Surrogate-model predictions

P2/c InTaO<sub>4</sub>(110)/F-43m ZnS(110) stack by ML-r²SCAN+rVV10 -> work of separation 1.13 J/m²
F-43m ScAuSn(100)/R-3m CuGaO<sub>2</sub>(01-12) stack by ML-r²SCAN+rVV10 -> work of separation 1.19 J/m²
Pm-3m ZrRu(111)/Fm-3m TaC(100) stack by ML-r²SCAN+rVV10 -> work of separation 3.29 J/m²
Im-3m V(100) on P6222 NbGe2(10-10) by ML-r²SCAN+rVV10 -> work of separation 3.85 J/m²
I4/mcm Pt<sub>3</sub>Ge(112)/Im-3m Mo(110) stack by ML-r²SCAN+rVV10 -> work of separation 4.73 J/m²
R-3c InF<sub>3</sub>(0001)/R-3 ZnTiO<sub>3</sub>(0001) stack by ML-r²SCAN+rVV10 -> work of separation 1.2 J/m²
P4/nmm AgLaOS(102)/F-43m GaP(100) stack by ML-r²SCAN+rVV10 -> work of separation 1 J/m²
Pm-3m Pd<sub>3</sub>Sn(111)/Pm-3m TmIn<sub>3</sub>(111) stack by ML-r²SCAN+rVV10 -> work of separation 2.43 J/m²
P-6m2 WN(10-12)/Cmcm YSi(010) stack by ML-r²SCAN+rVV10 -> work of separation 2.9 J/m²
P4/mbm Mo3B2(100) on P4/mbm Ta3B2(100) by ML-r²SCAN+rVV10 -> work of separation 8.17 J/m²
I-42d AgInS<sub>2</sub>(101)/I-42d CuInSe<sub>2</sub>(101) stack by ML-r²SCAN+rVV10 -> work of separation 1.31 J/m²
P21/m NbSe3(001) on Fm-3m ZrN(100) by ML-r²SCAN+rVV10 -> work of separation 1.55 J/m²
Pm-3m BaMoO<sub>3</sub>(111)/P6<sub>3</sub>/mmc CuS(0001) stack by ML-r²SCAN+rVV10 -> work of separation 2.58 J/m²
Pm-3m VRh<sub>3</sub>(111)/Pm-3m NiAl(111) stack by ML-r²SCAN+rVV10 -> work of separation 4.19 J/m²
C2/m Lu<sub>2</sub>Si<sub>2</sub>O<sub>7</sub>(010)/Fm-3m PbS(100) stack by ML-r²SCAN+rVV10 -> work of separation 1.08 J/m²
anti-rutile-structured Ti<sub>2</sub>N(111) with a Fe(110) overlayer by ML-r²SCAN+rVV10 (remark: this method has passed no lab check, and failed one on pairs that react) -> work of separation 3.59 J/m²
Cmcm YGe(010)/P-3m1 Ni<sub>2</sub>In<sub>3</sub>(10-10) stack by ML-r²SCAN+rVV10 -> work of separation 2.67 J/m²
Pm-3m LaSn<sub>3</sub>(100)/F-43m AlP(100) stack by ML-r²SCAN+rVV10 (remark: this method failed a lab check: work of separation) -> work of separation 1.48 J/m²
Pm-3m YB6(110) on P63/mmc AgAlO2(10-10) by ML-r²SCAN+rVV10 (remark: this method failed a lab check: work of separation) -> work of separation 2.14 J/m²
C2/m CoGe(001)/Fm-3m Al(100) stack by ML-r²SCAN+rVV10 -> work of separation 3.53 J/m²
Pm-3m ZrIr<sub>3</sub>(111)/Pm-3m RuAl(100) stack by ML-r²SCAN+rVV10 -> work of separation 4.98 J/m²
Fm-3m Pd(100)/Pnma P<sub>2</sub>O<sub>5</sub>(100) stack by ML-r²SCAN+rVV10 (remark: this method failed a lab check: work of separation) -> work of separation 0.37 J/m²
P6/mmm SrAg<sub>5</sub>(11-21)/Pnma Pd<sub>3</sub>B(010) stack by ML-r²SCAN+rVV10 -> work of separation 2.54 J/m²
P6<sub>3</sub>/mmc Ti(0001)/R-3 Pd<sub>20</sub>Te<sub>7</sub>(11-20) stack by ML-r²SCAN+rVV10 -> work of separation 4.11 J/m²
Amm2 BaTiO<sub>3</sub>(100)/Pa-3 MgSe<sub>2</sub>(100) stack by ML-r²SCAN+rVV10 -> work of separation 0.56 J/m²
Pnma Nb<sub>2</sub>C(100)/Fm-3m PbS(100) stack by ML-r²SCAN+rVV10 (remark: this method failed a lab check: work of separation) -> work of separation 2.3 J/m²
P4<sub>2</sub>/mmc PtS(101)/C2/m As<sub>2</sub>Te<sub>3</sub>(201) stack by ML-r²SCAN+rVV10 -> work of separation 0.53 J/m²
I4/mcm CuAl<sub>2</sub>(110)/R-3c Ga<sub>2</sub>O<sub>3</sub>(0001) stack by ML-r²SCAN+rVV10 (remark: this method failed a lab check: work of separation) -> work of separation 2.72 J/m²
I4/mcm W<sub>5</sub>Si<sub>3</sub>(101)/Fdd2 PtF<sub>4</sub>(010) stack by ML-r²SCAN+rVV10 (remark: this method failed a lab check: work of separation) -> work of separation 4.52 J/m²
I4/mmm SrGa<sub>4</sub>(112)/Pm-3m ZrIr<sub>3</sub>(100) stack by ML-r²SCAN+rVV10 -> work of separation 4.1 J/m²
P4/nmm LaCuOS(001)/Pnnm OsSb<sub>2</sub>(010) stack by ML-r²SCAN+rVV10 -> work of separation 1.06 J/m²
Fm-3m Ni(100)/P4<sub>1</sub>32 Mo<sub>3</sub>Al<sub>2</sub>C(100) stack by ML-r²SCAN+rVV10 -> work of separation 4.7 J/m²